Surrogate-model predictions

{"formula": "tetragonal ZrSiSe(001)/cubic ZrB12(100) interface", "xc": "surrogate r2SCAN+rVV10", "work of separation [J m-2]": 1.02}
{"formula": "tetragonal Hf5Te4(110)/δ-Ni2Si(001) interface", "xc": "surrogate r2SCAN+rVV10", "work of separation [J m-2]": 2.15}
{"formula": "I4/mmm ZrH2(101) on P4/mmm CuAu(110)", "xc": "surrogate r2SCAN+rVV10", "work of separation [J m-2]": 2.26}
{"formula": "cubic LaPb3(100)/hexagonal TaB2(10-12) interface", "xc": "surrogate r2SCAN+rVV10", "work of separation [J m-2]": 2.34}
{"formula": "rhombohedral RbTmO2(10-14)/tetragonal CuGaSe2(101) interface", "xc": "surrogate r2SCAN+rVV10", "work of separation [J m-2]": 0.61}
{"formula": "rutile RuO2(100)/Heusler Co2MnSn(100) interface", "xc": "surrogate r2SCAN+rVV10", "work of separation [J m-2]": 3.51}
{"formula": "cubic BP(100)/tetragonal AgYTe2(100) interface", "xc": "surrogate r2SCAN+rVV10", "work of separation [J m-2]": 1.46}
{"formula": "orthorhombic LaGaO3(001)/cubic CdSe(110) interface", "xc": "surrogate r2SCAN+rVV10", "work of separation [J m-2]": 0.7}
{"formula": "hexagonal NiAs(10-11)/cubic HoTl(100) interface", "xc": "surrogate r2SCAN+rVV10", "work of separation [J m-2]": 3.46}
{"formula": "tetragonal TiAl(101)/hexagonal Pd2Ge(10-10) interface", "xc": "surrogate r2SCAN+rVV10", "work of separation [J m-2]": 3.49}
{"formula": "fcc Pb(111)/orthorhombic NiSi(111) interface", "xc": "surrogate r2SCAN+rVV10", "work of separation [J m-2]": 2.11}
{"formula": "fcc Pb(100)/tetragonal Nb4N5(001) interface", "xc": "surrogate r2SCAN+rVV10", "work of separation [J m-2]": 0.92}
{"formula": "Pmn21 TaIrTe4(001) on Pnnm Bi2O2S(110)", "xc": "surrogate r2SCAN+rVV10", "remark": "this method failed a lab check: work of separation", "work of separation [J m-2]": 0.37}
{"formula": "rhombohedral RbHoSe2(10-11)/orthorhombic ScAlN2(110) [wurtzite (10-10)] interface", "xc": "surrogate r2SCAN+rVV10", "work of separation [J m-2]": 0.74}
{"formula": "VB(111) (CrB structure) covered by Mg(0001)", "xc": "surrogate r2SCAN+rVV10", "remark": "this method has passed no lab check, and failed one on pairs that react", "work of separation [J m-2]": 2.36}
{"formula": "tetragonal ZnF2(100)/anti-Ruddlesden-Popper Ca4P2O(001) interface", "xc": "surrogate r2SCAN+rVV10", "work of separation [J m-2]": 1.56}